ML estimates for known or invented materials:

formula; symmetry; system; functional; remark; result
tetragonal magnesium chromate; I-4; missing Cr atom (v_Cr), in the growth that favours it most; ML-r²SCAN with HSE06 band edges; further charges may be stable; formation energy (EF = Eg/2) 5.21 eV
monoclinic Sr6SeS5; C2/m; missing Sr atom (v_Sr), in the growth that favours it most; ML-r²SCAN+rVV10 with HSE06 band edges; further charges may be stable; formation energy (EF = Eg/2) 1.41 eV
monoclinic Ra2PbO4; P21/c; Pd dopant on a Pb site (Pd_Pb), in the growth that favours it most; ML-r²SCAN with HSE06 band edges; further charges may be stable; formation energy (EF = Eg/2) 0.84 eV
Ba2SiO4; Pnma; N on O's site, in the growth that favours it most; ML-r²SCAN with HSE06 band edges; further charges may be stable; formation energy (EF = Eg/2) 1.30 eV
tetragonal strontium orthostannate; P42/ncm; F interstitial (F_i); an ML model of the study of a defect (r²SCAN, against HSE06's band edges); further charges may be stable; defect formation energy for a midgap Fermi level, minimized over the allowed atomic chemical potentials 1.16 eV
Li3Zn3P2Se8; P1; Zn on Li's site, in the growth that favours it most; ML-r²SCAN with HSE06 band edges; further charges may be stable; formation energy (EF = Eg/2) 0.58 eV
tetragonal cadmium diphosphide; P43212; Ag interstitial (Ag_i); an ML model of the study of a defect (r²SCAN, against HSE06's band edges); further charges may be stable; defect formation energy for a midgap Fermi level, minimized over the allowed atomic chemical potentials 1.37 eV
AgGaTeS; Cc; Mg on Ga's site; an ML model of the study of a defect (r²SCAN+rVV10, against HSE06's band edges); further charges may be stable; defect formation energy for a midgap Fermi level, minimized over the allowed atomic chemical potentials 0.67 eV
orthorhombic ordered Sn0.25Ge0.75O2; Immm; N dopant on an O site (N_O), in the growth that favours it most; ML-r²SCAN with HSE06 band edges; further charges may be stable; formation energy (EF = Eg/2) 2.54 eV
orthorhombic CsGaAs4; Pnma; missing Ga atom (v_Ga), in the growth that favours it most; ML-r²SCAN+rVV10 with HSE06 band edges; further charges may be stable; formation energy (EF = Eg/2) 1.56 eV
Dy6Mg4Ti6Al4O31; Fd-3m; interstitial Ag; an ML model of the study of a defect (r²SCAN, against HSE06's band edges); further charges may be stable; defect formation energy for a midgap Fermi level, minimized over the allowed atomic chemical potentials 5.19 eV
tetragonal Ca2ZnN2; I4/mmm; Tb dopant on a Zn site (Tb_Zn), in the growth that favours it most; ML-r²SCAN with HSE06 band edges; further charges may be stable; formation energy (EF = Eg/2) 2.24 eV
triclinic SbCuS2; P-1; missing S atom (v_S), in the growth that favours it most; ML-r²SCAN+rVV10 with HSE06 band edges; further charges may be stable; formation energy (EF = Eg/2) 1.34 eV
tetragonal CuGa2AsS2; I-4m2; Hg dopant on a Ga site (Hg_Ga), in the growth that favours it most; ML-r²SCAN with HSE06 band edges; further charges may be stable; formation energy (EF = Eg/2) 0.86 eV
monoclinic Cu2B2SeO3; C2; missing Cu atom (v_Cu), in the growth that favours it most; ML-r²SCAN with HSE06 band edges; further charges may be stable; formation energy (EF = Eg/2) -0.61 eV
orthorhombic SrSc2S4; Pnma; N dopant on a S site (N_S), in the growth that favours it most; ML-r²SCAN with HSE06 band edges; further charges may be stable; formation energy (EF = Eg/2) 1.65 eV
tetragonal Ga4SnSb2Te; I-42m; C interstitial (C_i); an ML model of the study of a defect (r²SCAN+rVV10, against HSE06's band edges); further charges may be stable; defect formation energy for a midgap Fermi level, minimized over the allowed atomic chemical potentials 4.08 eV
cubic BaAcGaTiO6; F-43m; Ni interstitial (Ni_i), in the growth that favours it most; ML-r²SCAN with HSE06 band edges; further charges may be stable; formation energy (EF = Eg/2) 3.61 eV
triclinic SrY2(SeO3)4; P-1; Y antisite on the Sr site (Y_Sr), in the growth that favours it most; ML-r²SCAN with HSE06 band edges; further charges may be stable; formation energy (EF = Eg/2) 1.40 eV
Ca3Zn3Te2O12 garnet; -; Li dopant on a Ca site (Li_Ca), in the growth that favours it most; ML-r²SCAN with HSE06 band edges; further charges may be stable; formation energy (EF = Eg/2) 1.22 eV
orthorhombic Ba2Ge; Pnma; La dopant on a Ba site (La_Ba), in the growth that favours it most; ML-r²SCAN with HSE06 band edges; further charges may be stable; formation energy (EF = Eg/2) -0.20 eV
orthorhombic Si3Ag9Sn3Ge9P19; I222; missing Sn atom (v_Sn), in the growth that favours it most; ML-r²SCAN+rVV10 with HSE06 band edges; further charges may be stable; formation energy (EF = Eg/2) 0.94 eV
orthorhombic MgGa4S7; Pmn21; F dopant on a S site (F_S), in the growth that favours it most; ML-r²SCAN with HSE06 band edges; further charges may be stable; formation energy (EF = Eg/2) 1.08 eV
cubic ordered CdTe0.25Se0.75; P-43m; N dopant on a Cd site (N_Cd), in the growth that favours it most; ML-r²SCAN+rVV10 with HSE06 band edges; further charges may be stable; formation energy (EF = Eg/2) 3.76 eV